Estimated by a model fitted to DFT

| crystal | space group | system | functional | remark | result |
|---|---|---|---|---|---|
| α-quartz SiO2 | - | Si atom occupying an O site next to a vacancy on the Si site | estimated HSE06 | - | binding energy (positive if they attract) (Fermi level at the valence band's top) 12.26 eV |
| 4H-SiC | - | P_Si-Cu_i complex | surrogate HSE06 | shallow levels aren't counted | E(+2/+1) − E_VBM 2.02 eV |
| wurtzite GaN | - | C occupying one Ga site in the first coordination shell of interstitial Ga | ML-estimated HSE06 | shallow levels aren't counted | transition level above valence band (+1/0) 2.88 eV |
| AlN | P63mc | interstitially diffusing Sb carrying total charge +1, wurtzite | estimated r2SCAN | - | diffusion barrier 1.52 eV |
| bromellite (BeO) | - | Ti occupying one Be site immediately neighbouring one Ti atom in place of a host Be atom | ML-HSE06 | - | binding energy (Fermi level at mid-gap) 0.22 eV |
| silicon | - | P occupying one Si site directly beside the Zr_Si substitutional defect | surrogate HSE06 | - | reaction energy gain for P_Si(+1) + Zr_Si(0) → P_Si–Zr_Si(+1) 0.39 eV |
| 2H-WS2 | P63/mmc | Nb-on-W substitution and substitutional Zr on the W site on neighbouring sites | surrogate HSE06 | shallow levels aren't counted | (-2/-3) level measured from the valence band maximum 1.08 eV |
| β-Si3N4 | - | complex of Se substituting for N and a Sn_Si substitution | ML-predicted HSE06 | shallow levels aren't counted | -1/-3 ionization level above the VBM 5.62 eV |
| C | Fd-3m | C_i-K_i pair | estimated HSE06 | shallow levels aren't counted | +1/0 charge-state transition energy above the VBM 2.46 eV |
| bulk 2H-WSe2 | - | S(i) in the -2 charge state | ML-estimated r2SCAN | - | diffusion barrier 1.48 eV |
| zinc-blende GaAs | - | complex of S at an As site and a Na interstitial | ML-HSE06 | - | binding energy for E_F pinned at the valence band's top -0.42 eV |
| ZnSe | - | -1 state of Lu_Zn with a neighbouring V_Zn, zinc-blende | ML-r2SCAN | - | long-range migration barrier 1.58 eV |
| hexagonal La2O3 | - | Cd substituting for La and Be occupying one La site on neighbouring sites | surrogate HSE06 | shallow levels aren't counted | transition level below conduction band (+1/0) 4.41 eV |
| rock-salt MgO | - | Y-on-Mg substitution in the first coordination shell of Zn occupying one Mg site | ML-estimated HSE06 | - | binding energy (attraction positive) for Y_Mg(+1) + Zn_Mg(0) → Y_Mg–Zn_Mg(+1) 0.13 eV |
| Y3Al5O12 | - | Be interstitial [+2], garnet | ML-estimated r2SCAN | - | migration barrier 1 eV |
| baddeleyite-type HfO2 | - | C substituting for O in the first coordination shell of a single Cd atom replacing Hf | ML-HSE06 | - | pair binding energy for a Fermi level at the host's own trapped hole's level 1.38 eV |
| monoclinic Ga2O3 | - | In_Ga-Mo_Ga complex | ML-HSE06 | shallow levels aren't counted | transition level above valence band (+2/+1) 2.04 eV |
| α-Al2O3 | - | nearest-neighbor pair of a F interstitial and Sn replacing an Al atom | ML-estimated HSE06 | shallow levels aren't counted | ε(+1/0) above the valence band maximum 1.25 eV |
| CaF2 | Fm-3m | Cr migration by the interstitial mechanism, fluorite-type, charge +2 | ML-estimated r2SCAN | - | migration barrier 1.72 eV |
| HfZrO4 | Pc | first-neighbour pair formed by substitutional Na on the Zr site and the F_i defect, an ordered alloy | ML-predicted HSE06 | - | binding energy (positive if they attract) (Na_Zr(-1) + F_i(-1) → Na_Zr–F_i(-2)) 1.4 eV |
| germanium | - | substitutional As on the Ge sublattice paired with substitutional Te on the Ge sublattice | estimated HSE06 | - | binding energy (positive if they attract) (between neutral defects) 0.29 eV |
| hafnon, HfSiO4 | - | In_Hf-Sr_Si pair | surrogate HSE06 | shallow levels aren't counted | -2/-3 transition level relative to the CBM (downward) 4.41 eV |
| wurtzite ZnO | P63mc | interstitial N and a single S atom replacing O on neighbouring sites | ML-predicted HSE06 | shallow levels aren't counted | ε(+4/+2) − E_V 0.2 eV |
| zinc-blende InP | - | Nb_In-H_i pair | ML-estimated HSE06 | - | binding energy (attraction positive) for Nb_In(0) + H_i(+1) → Nb_In–H_i(+1) 0.71 eV |
| In0.5Ga0.5As, with In and Ga in alternate (001) planes (the real alloy is mostly random) | - | interstitial Pt atom with charge +2 | estimated HSE06 | - | hopping barrier for long-range diffusion 0.81 eV |
| ZrSiO4 | I41/amd | As in place of one Zr atom paired with a Ba_Si substitution | ML-predicted HSE06 | - | binding energy of the neutral pair 3.45 eV |
| bulk 2H-MoS2 | - | substitutional Li on the Mo site adjacent to the N interstitial | surrogate HSE06 | shallow levels aren't counted | location of ε(0/-1) above the valence band edge 0.54 eV |
| bixbyite In2O3 | - | interstitial W, q = +4 | ML-estimated r2SCAN | - | long-range migration barrier 1.77 eV |
| rutile SnO2 | - | complex of As substituting for Sn and P in place of one Sn atom | ML-estimated HSE06 | shallow levels aren't counted | transition level above valence band (+2/0) 2.38 eV |
| cubic AlAs | - | Be replacing an Al atom next to Zr substituting for Al | surrogate HSE06 | - | binding energy with pair and constituents neutral 2.22 eV |
| monoclinic ZrO2 | P21/c | B_Zr substitutional defect in the first coordination shell of one C atom in an interstitial position | ML-estimated HSE06 | shallow levels aren't counted | transition level above valence band (-1/-3) 4.09 eV |
| Ni | Fm-3m | vacancy-mediated Bi diffusion, fcc, on Ni's site, paired with a vacancy of Ni | surrogate r2SCAN | - | rate-limiting migration barrier 1.42 eV |